BaCo(PO4)2 [P4332] / ML-r2SCAN+U / J_s: 0.041 T
Pm-3m Ba3SnO(110) on Fm-3m TiC(100), fit 2 / ML-r2SCAN+rVV10 / contact potential difference Φ(Ba3SnO) − Φ(TiC): -2.79 eV
triclinic CaGeNa2S6 [P1] / ML-DFT-HSE06 / optical birefringence: 0.169
GeSi15S32 [I-4] / ML-DFT-r2SCAN / predicted change in band gap per unit volumetric strain: 0.26 eV
orthorhombic MoNi4Pd3 [Immm] / ML-DFT-r2SCAN / paramagnetic Curie temperature θ_p: 54 K
trigonal CaZnNiTi3O9 [P3] / ML-r2SCAN+U and HSE06 / maximum thickness-mode electromechanical coupling coefficient k_t²: 0.24 %
hexagonal SrLuYO4 [P-6] / ML-DFT-r2SCAN / ρ_calc: 6.77 g/cm³
orthorhombic Sc5TiPd6 [Immm] / ML-DFT-r2SCAN / solar absorptance of an opaque sample: 38.8 %
Ag2MnV2Se6 [C2/m] / ML-r2SCAN+rVV10 / spin polarization of the current: 97 %
orthorhombic CuZnGa [Pnma] / ML-DFT-r2SCAN / minimum unscreened ħω_p over polarizations: 6.55 eV
triclinic Tl2ULaS4 [P-1] / ML-r2SCAN+rVV10 / ΔE to next CB (same spin): 0.08 eV
LaPt2Cu3 [Cmmm] / ML-DFT-r2SCAN / spin polarization of the current: 3 %
monoclinic SrV7O12 [C2/m] / ML-r2SCAN+U / real dielectric function ε_1(633 nm): 4.2
Ga2Ni2SiO7 [P21] / ML-DFT-r2SCAN / highest zone-center longitudinal optical phonon frequency: 998 1/cm
orthorhombic ScAg [Cmcm] / ML-DFT-r2SCAN / worst-axis resistivity scaling figure of merit ρ_0 × λ: 18.7 ×10⁻¹⁶ Ω m²
hexagonal Zr5In5Cu3Ag2 [P-62m] / ML-DFT-r2SCAN / average volume per atom: 19.5 Å3/atom
glassy Zr69Si21H10 (ρ = 1.886 g/cm³) / ML-r2SCAN+rVV10 (remark: a learned potential made the glass) / average bond length d_avg: 2.731 angstrom
Pb5Zr3Ti2O15 [R3m] / ML-DFT-r2SCAN / average volume per atom: 13.9 Å3/atom
junction between In0.125Al0.6875Ga0.1875N and In0.0625Al0.25Ga0.6875N on a (0001) AlN substrate / ML-HSE06 + spin-orbit coupling / predicted energy gap of In0.0625Al0.25Ga0.6875N: 3.43 eV
tetragonal AlGe2As [I-42d] / ML-r2SCAN+rVV10 / Debye temperature T_D: 375 K
triclinic Cs2Bi4Th2Ge5Se7 [P1] / ML-DFT-r2SCAN / predicted lowest direct bandgap: 0.82 eV
La2SiO5 [C2/c] / ML-r2SCAN and HSE06 / max. polar LO freq.: 1000 1/cm
hexagonal ScYCO [P63mc] / ML-DFT-r2SCAN / electron effective mass including polaronic renormalisation: 0.43 m0
Sr4Rh3Zn [Pmm2] / ML-DFT-r2SCAN / minimum unscreened ħω_p over polarizations: 1.74 eV
cubic silicon(100) with a tetragonal lead chlorofluoride (001) overlayer / ML-r2SCAN+rVV10 / shortest interfacial contact distance: 2.27 angstrom
rhombohedral YAl4Fe6Ag3Rh2 [R3m] / ML-DFT-r2SCAN / unscreened plasma energy of the conduction electrons: 3.67 eV
O4Ni8Si3Ga [Pm-3m] / ML-DFT-r2SCAN / total density of states (TDOS) at E_F: 0.391 per eV per atom
Ga4AsP3 [P63mc], Si on P's site / ML-r2SCAN+rVV10, against HSE06's band edges / distance of the deepest charge transition level from the closer band edge: 0.182 eV
orthorhombic Co2I5Br [Amm2] / ML-r2SCAN+U+rVV10 / ΔE to next CB (same spin): 0.04 eV
triclinic AlAsS4 [P-1] / ML-r2SCAN+rVV10 / predicted change in band gap per unit volumetric strain: 1.83 eV
orthorhombic Cr3Sb2O4Br4 [Cmce] / ML-r2SCAN+U+rVV10 / ΔE to next CB (same spin): 0.00 eV
monoclinic BaVO2(AsO4) [P21/c], (001) slab / ML-DFT-r2SCAN / occupied surface-state level above the bulk VBM: 0.196 eV